Predictions of a model fitted to DFT for materials that may not exist (not first-principles results):

Q: What does ML-HSE give for amorphous S$_{0.64}$Sb$_{0.36}$ (remark: a learned potential made the glass)?
A: The estimated energy gap excluding band tails is 2.1 eV.

Q: What does ML-r²SCAN with HSE06 band edges give for the InGaP$_2$(110)/Sc$_3$CoC$_4$ interface (remark: this method failed a lab check)?
A: The n-type Schottky barrier height is 0.7 eV.

Task: estimate the ML-r²SCAN with HSE06 band edges result for a H interstitial (H$_{i}$) in tetragonal PtS (remark: further charges may be stable).
Answer: trap level E$_t$ − E$_v$ (0/+1) 1.6 eV

Q: What does ML-r²SCAN+rVV10 give for Sr$_3$Ca$_{12}$MgH$_8$F$_{24}$ (space group C2)?
A: The formation enthalpy is -3.3 eV atom⁻¹.

Q: What does ML-r²SCAN give for ScCoIn$_5$ intermetallic (space group P4/mmm)?
A: The bulk modulus B is 76 GPa.

Q: What does ML-r²SCAN give for the (160) surface plane of SrCaAgZn intermetallic (space group Amm2)?
A: The WF is 2.8 eV.

Task: estimate the ML-r²SCAN result for a PbTa/a-ZrO$_2$ gate stack, interfacial oxygen 2 nm⁻² (remark: a learned potential made the glass; this method failed a lab check).
Answer: metal gate effective work function 4.1 eV

Task: estimate the ML-r²SCAN+rVV10 with HSE06 band edges result for the HgI$_2$(001)/AgGaTe$_2$(110) heterojunction, fit 2.
Answer: valence-band offset (HgI$_2$ minus AgGaTe$_2$) -1.0 eV

Q: What does ML-r²SCAN+rVV10 with HSE06 band edges give for Bi(0001)/1L-TiS$_3$ (remark: this method failed a lab check)?
A: The n-type Schottky barrier height is 0.2 eV.

Task: estimate the ML-HSE06+SOC result for CdSe/Al0.1875Ga0.8125Sb on In0.8125Al0.1875Sb(001) (remark: this method failed a lab check).
Answer: valence-band offset (CdSe minus Al$_{0.1875}$Ga$_{0.8125}$Sb) -1.2 eV

Task: estimate the ML-r²SCAN+U result for K$_2$AcPu$_3$O$_{12}$ (potassium actinium plutonium oxide) (space group C2/m).
Answer: shear modulus 33 GPa

Q: What does ML-r²SCAN+rVV10 give for amorphous Al$_{0.67}$Sc$_{0.26}$Si$_{0.07}$O$_x$ (remark: a learned potential made the glass)?
A: The mass density is 3.3 g/cm3.

Task: estimate the ML-r²SCAN result for Ti$_6$Fe$_3$Si$_8$B$_4$ (space group Immm).
Answer: plasma energy ħω_p (r2SCAN) 2.0 eV

Task: estimate the ML-r²SCAN result for FeIr$_5$ intermetallic (space group P2/m).
Answer: average linear thermal expansion coefficient at 300 K 7 ×10⁻⁶ K⁻¹

Q: What does ML-r²SCAN+rVV10 give for Fr2LiPS4 (space group P2/m)?
A: The shear modulus is 8 GPa.

Q: What does ML-r²SCAN give for Lu$_2$WSeO$_9$ (space group Pbcn)?
A: The r2SCAN-calculated ε$_{inf}$ is 3.9.

Q: What does ML-r²SCAN+rVV10 give for SrPbMo$_2$O$_8$ (strontium lead molybdenum oxide) (space group I$\bar{4}$)?
A: The formation enthalpy is -2.4 eV atom⁻¹.

Task: estimate the ML-r²SCAN result for the (110) surface plane of ErVCu$_4$ intermetallic (space group F$\bar{4}$3m).
Answer: WF 4.0 eV

Q: What does ML-r²SCAN, over all directions give for KLi$_5$MgTe$_4$ (potassium lithium magnesium telluride) (space group Pmmn)?
A: The conduction-band effective mass is 0.5 m0.

Q: What does ML-r²SCAN with HSE06 band edges give for a Sn dopant on an As site (Sn$_{As}$) in BeMgGe$_2$As$_4$ (space group I$\bar{4}$2m) (remark: further charges may be stable)?
A: The trap level E$_t$ − E$_v$ (-1/0) is 0.5 eV.

Q: What does ML-r²SCAN give for the (0001) surface of SrScS2 (space group R-3m)?
A: The WF is 3.2 eV.

Task: estimate the ML-r²SCAN result for amorphous In$_{0.52}$S$_{0.26}$Te$_{0.22}$ (remark: a learned potential made the glass).
Answer: dielectric constant κ (static) 24

Q: What does ML-r²SCAN give for Ba2LaV3O11 (space group P43)?
A: The shear modulus is 31 GPa.

Task: estimate the ML-r²SCAN+rVV10 with HSE06 band edges result for a N dopant on a S site (N$_{S}$) in BaAg$_2$SnSe$_2$S$_2$ (space group C2) (Δμ at the growth limit of lowest defect ΔH$_f$) (remark: further charges may be stable).
Answer: energy of defect formation with the Fermi level at the gap centre 3.0 eV

Task: estimate the ML-r²SCAN result for LiCoSn$_4$ intermetallic (space group Ibam).
Answer: shear modulus 34 GPa

Task: estimate the ML-HSE06+SOC result for the Ge/Al$_{0.875}$Ga$_{0.125}$P$_{0.625}$Sb$_{0.375}$ heterojunction, pseudomorphic on Ge(110) (remark: this method failed a lab check).
Answer: conduction-band offset (Al$_{0.875}$Ga$_{0.125}$P$_{0.625}$Sb$_{0.375}$ minus Ge) -0.2 eV

Q: What does ML-r²SCAN+rVV10 give for Hf(0001) deposited on SrTiO$_3$(110) (remark: this method failed a lab check)?
A: The W$_{sep}$ is 2.6 J/m2.

Task: estimate the ML-r²SCAN+rVV10 result for Hg$_3$Te$_2$Cl$_2$ (space group I2$_1$3) (remark: without LO-TO splitting).
Answer: maximum zone-center phonon frequency (no LO-TO splitting) 197 1/cm

Task: estimate the ML-HSE result for AgPb$_{16}$Zr$_{12}$Ta$_3$O$_{48}$ (space group P1).
Answer: estimated band-gap energy 2.8 eV

Q: What does ML-r²SCAN+rVV10 give for the (10$\bar{1}$) surface plane of NiZrSe$_5$ (nickel zirconium selenide) (space group P2$_1$/m)?
A: The surface energy is 0.2 J/m2.

Task: estimate the ML-HSE result for LuCsO$_2$ (lutetium cesium oxide) (space group R$\bar{3}$m) (remark: without LO-TO splitting).
Answer: maximum zone-center phonon frequency (no LO-TO splitting) 495 1/cm

Task: estimate the ML-r²SCAN result for SrCa$_{14}$Y intermetallic (space group Amm2).
Answer: plasma frequency 2.1 eV